# ML estimates for real and hypothetical materials

With ML-r2SCAN meta-GGA, we obtain for KSc3Th2N6 (No. 194) a bulk modulus of 136 GPa.
Calculations on the Ca2Er2O5/Si interface with ML-r2SCAN with hybrid band edges, after melting in r2SCAN (remark: this method failed a lab check; 4f levels left out) yield an electron barrier of 1.4 eV.
Calculations on ZnSnO3 (Pnma) with ML-r2SCAN meta-GGA yield a static dielectric constant of 22.
With ML-r2SCAN+rVV10 with HSE06 band edges, we obtain for NaI (110) on a ZnSnP2 (100) substrate, lattice match 2 a valence offset (film less substrate) of -1.1 eV.
With ML-r2SCAN+rVV10, we obtain for a hexagonal GaN (11-20)/CaTiO3 (100) junction (remark: this method failed a lab check) a work of separation of 2.0 J/m².
Calculations on a TaNi3 (100)/ZnSe (100) junction with ML-r2SCAN+rVV10 (remark: this method failed a lab check) yield a work of separation of 2.1 J/m².
With ML-HSE06 + SOC, we obtain for a CdTe0.375S0.625/Cd0.8125Hg0.1875S heterostructure on a (110) InP substrate (remark: this method failed a lab check) an electron barrier from the first layer into the second of -0.4 eV.
Calculations on a neutral Y vacancy in BaYZn4 (No. 71) (Y-rich) with ML-r2SCAN meta-GGA yield a formation energy of 2.8 eV.
Calculations on Pr2Zn2I (No. 194) with ML-r2SCAN+rVV10 (remark: 4f levels left out) yield a predicted band gap of 0.0 eV.
With an ML model of a dielectric-dependent hybrid + SOC, we obtain for a Ba0.5Pb0.5Zr0.5Hf0.5O3/Pb0.5Sr0.5HfO3 heterostructure on a (001) PbSnO3 substrate (remark: this method failed a lab check) an electron barrier from the first layer into the second of 0.2 eV.
With ML-r2SCAN meta-GGA, we obtain for CaLa3Ag2 (No. 25) a shear modulus of 14 GPa.
Calculations on amorphous Ge8In11Se32Te49 with ML-r2SCAN+rVV10 (remark: a learned potential made the glass) yield a Young's modulus of 21 GPa.
With ML-r2SCAN+rVV10, we obtain for the interface between Cd (0001) and Si-terminated RuSi (111) (caesium chloride structure) (remark: this method failed a lab check) a work of separation of 1.6 J/m².
With ML-r2SCAN meta-GGA, we obtain for BaY2Sc2O7 (No. 139) an electronic permittivity by r2SCAN of 4.2.
With ML-r2SCAN+U, we obtain for Cu2MoO5 (Cmce) an electron effective mass of 7 electron masses.
With ML-r2SCAN meta-GGA, we obtain for Sn in Ta at 800 K a free energy of segregation to grain boundaries of -0.4 eV.
With ML-r2SCAN+rVV10 with HSE06 band edges, we obtain for the interface between Li (110) and YAlO3 (100) (orthorhombic perovskite structure) an electron barrier of 2.2 eV.
Calculations on Ag3Ge2Pd3S8O8 (No. 1) with ML-r2SCAN+rVV10 yield a formation energy of -0.7 eV per atom.
Calculations on Ag on Ta's site in Na2Ta4O11 (R-3c) (in the growth that favours it most) with ML-r2SCAN with HSE06 band edges (remark: further charges may be stable) yield a formation energy with Fermi level in mid gap of 3.0 eV.
Calculations on Cu2ZrIn (P63/mmc) with ML-r2SCAN meta-GGA yield a formation energy of -0.3 eV per atom.
Calculations on Fm-3m YN(100) on Pnma BaCO3(001), fit 4 with ML-r2SCAN+rVV10 with HSE06 band edges yield a valence offset (film less substrate) of 3.5 eV.
Calculations on the (102) surface of Ge3Be (P4/mmm) with an ML model of the study of adsorption in HSE06+D4 (starting from r2SCAN's structures) yield an adsorption energy of O by HSE06+D4 of -0.7 eV.
With ML-r2SCAN meta-GGA, we obtain for NaCa3SbO6 (No. 21) a formation energy of -2.6 eV per atom.
Calculations on Pd9Pt10Rh6Au5 (No. 123) with ML-r2SCAN meta-GGA yield a plasma frequency of 5.0 eV.